Output of a DFT surrogate for real and hypothetical materials (not first-principles results):

Calculations on TlKSrF₆ in C2 with ML-r2SCAN yield an effective hole mass of 17.7 mₑ. With ML-HSE06, we obtain for La₄PNB₂ in P2/m an estimated E_gap of 0.00 eV. Calculations on the AlₓGa₁₋ₓSb (x = 0.875)–InₓAl₁₋ₓAs (x = 0.8125) heterointerface, strained to GaSb (001) with ML-HSE06+SOC (remark: this method failed a lab check) yield a band offset VBM(Al₀.₈₇₅Ga₀.₁₂₅Sb) − VBM(In₀.₈₁₂₅Al₀.₁₈₇₅As) of 0.29 eV. With ML-HSE06, we obtain for amorphous Al39Y37Si18La6 oxide (remark: a learned potential made the glass) an estimated energy gap including band tails of 5.45 eV. With an ML model of the study of a defect (r²SCAN+rVV10, against HSE06's band edges), we obtain for hydrogen in an interstitial position in ZnZrCl₆ in P3̄1c (remark: further charges may be stable) an E_form (mid-gap Fermi level, growth conditions favoring the defect) of 1.04 eV. Calculations on Ag and Ga on each other's sites in silver gallium oxide in R3̄m (charge: 0) with ML-r2SCAN yield a formation energy of a close antisite pair of 5.61 eV. Calculations on the (105) surface of Ba2Ag2CuO2Se2 in I4/mmm with ML-r2SCAN yield a specific surface energy of 0.60 J m-2. Calculations on GaNbF₆ in P312 with ML-r2SCAN yield a high-frequency dielectric constant ε∞ (r2SCAN) of 2.51. With ML-r²SCAN+rVV10, we obtain for the (0001) surface of FrLaTe₂ in R3̄m an E_vac − E_VBM of 2.16 eV. Calculations on Cd₂SiAg₄GeO₈ in I4̄ with ML-r2SCAN yield a total (electronic + ionic) dielectric constant of 12.3. Calculations on germanium-site cobalt in antiperovskite Sr₃GeO in Pnma with ML-HSE06 (remark: further charges may be stable) yield an E(+/0) - E_VBM of 0.06 eV. Calculations on amorphous SiO2/HfO2 with an oxide layer of 50% Eu and 50% V with ML-r2SCAN (remark: a learned potential made the glass; this method failed a lab check; the HfO2 is largely crystalline) yield a ΔVth of -0.274 V. Calculations on AgMg(110) on HfGeO4(001) (scheelite structure) with ML-r²SCAN+rVV10 (remark: this method failed a lab check) yield a work of interfacial separation per unit area of 1.23 J m-2. With an ML model of a dielectric-dependent hybrid+SOC, we obtain for BaSnO3/SrHf0.25Ti0.75O3 on PbSnO3(001) (remark: this method failed a lab check) a band offset CBM(SrHf₀.₂₅Ti₀.₇₅O₃) − CBM(BaSnO₃) of 0.89 eV. Calculations on La₇Cr₅Sn₃₅Ge in Immm with ML-PBEsol yield a ΔEf of -0.25 eV/atom. Calculations on BaCoIO₆ in P312 with ML-r2SCAN yield an effective mass of electrons of 2.58 mₑ.